The (100) surface of BiAl2S4 [P4/nnc] was studied in ML-r2SCAN+rVV10, where its IP equals 6.58 eV. Within ML-DFT-r2SCAN, monoclinic Ba2ZnMoO6 (11-1) [C2/m] is found to have an IP of 4.81 eV. The (100) surface of TlSeF5 [Pnma] was studied in ML-r2SCAN+rVV10, where its IP equals 7.50 eV. Within ML-DFT-r2SCAN, the (11-21) surface of GaSnO3 [P-31m] is found to have an IP of 6.17 eV.